Approximate values from a learned model for real and hypothetical materials

[ML-r²SCAN] tetragonal PPt2Sb2 (space group P4/nmm, #129): E_f = -0.26 eV atom⁻¹